Estimates from a network trained on simulations (not simulated directly):

Mn₂CdTe₃ in Cc, no. 9, point defect Te(Cd) by ML-r2SCAN+rVV10 with HSE06 band edges (remark: further charges may be stable) → (0/-) level relative to the valence band maximum 1.5 eV